Rb2Li6Ge8Te5S15 [Fmm2, #42] by ML-r²SCAN+rVV10 → electron effective mass 0.78 m_0
CaIn2Si2O8 [P2_1/c, #14] by ML-r²SCAN → electron effective mass 0.47 m_0
K3InNF9 [P3, #143] by ML-r²SCAN → electron effective mass 11.8 m_0
Ca10(PO4)6(CO3) [P1, #1] by ML-r²SCAN → electron effective mass 0.72 m_0
Li2TcBr6 [R-3, #148] by ML-r²SCAN+rVV10 → electron effective mass 4.3 m_0
N38H32O4Si4 [P-1, #2] by ML-r²SCAN+rVV10 → electron effective mass 17.2 m_0
Pb2CdF6 [P-3, #147] by ML-r²SCAN+rVV10 → electron effective mass 0.81 m_0
pyrochlore Ho2Sn2O7 by ML-r²SCAN → electron effective mass 0.35 m_0
Ga3WN5 [P2_1, #4] by ML-r²SCAN → electron effective mass 0.92 m_0
SrMoO3(SeO3) [P-1, #2] by ML-r²SCAN → electron effective mass 4.9 m_0
C20H28V2Te4 [P-1, #2] by ML-r²SCAN+rVV10 → electron effective mass 7.2 m_0
CdBeTe2 [I-42d, #122] by ML-r²SCAN+rVV10 → electron effective mass 0.37 m_0